# A fitted model's guesses for known or invented materials (not simulated directly)

ML-r²SCAN with HSE06's shift run on melt-quenched amorphous Zr15Ta9.3Sc9O66.7 (remark: a learned potential made the glass; this method failed a lab check) finished: predicted Tauc band gap = 4.93 eV
ML-r²SCAN+rVV10 run on film of Cu(001) on Mo2N(001) (remark: this method failed a lab check) finished: separation work = 3.02 J/m²
ML-r²SCAN run on Pd3Zr gate on a-HfSiO4 (remark: a learned potential made the glass; this method failed a lab check) finished: effective metal work function = 4.43 eV
ML-HSE run on Bi2Sc4N3 (P-3m1) finished: predicted band gap = 0.00 eV
ML-r²SCAN+rVV10 and PBEsol+U run on CrInSb2Se6 (R-3m) finished: ε∞ = 18.0
ML-r²SCAN run on Mg1 O3 S1 (Pm, No. 6) finished: predicted band gap = 5.13 eV
ML-r²SCAN run on Al2 Co4 Ga3 Pt6 Ta5 (Fm-3m, No. 225) finished: predicted band gap = 0.00 eV
ML-HSE run on Gd7In8Sn7Rh (Pm) finished: predicted band gap = 0.00 eV
ML-DD-RSH-CAM run on SrGeF6 (R-3m), F vacancy (remark: further charges may be stable) finished: (0/+1) charge transition level above the VBM = 8.31 eV
ML-HSE run on Ir2 Mg6 O13 Zn1 (Ia-3, No. 206) finished: ε∞ = 5.67
ML-r²SCAN run on HfCr5C3 (C2/m), (11-1) surface finished: E_vac − EF = 3.88 eV
ML-r²SCAN+rVV10 with HSE06 band edges run on C2/m MgMoO4(110) on P42/mnm MgF2(110) finished: VBO (MgMoO4 relative to MgF2) = 2.63 eV
ML-r²SCAN+rVV10 run on C2 Hf4 O1 (C2/m, No. 12), (001) face finished: E_vac − EF = 3.75 eV
ML-r²SCAN run on melt-quenched amorphous NiWSi (atomic ratio Ni:W:Si = 27:22:51) (remark: a learned potential made the glass) finished: volumetric mass density = 8.97 g/cm^3
ML-r²SCAN+rVV10 run on Bi4 Pt3 Rh3 Sn2 (C2/m, No. 12), neutral vacancy on the platinum sublattice, Pt-rich finished: energy of formation = 0.70 eV
ML-HSE run on CeHf7O16 (P-1), (-212) surface, from the bulk band edges finished: ionization potential = 7.67 eV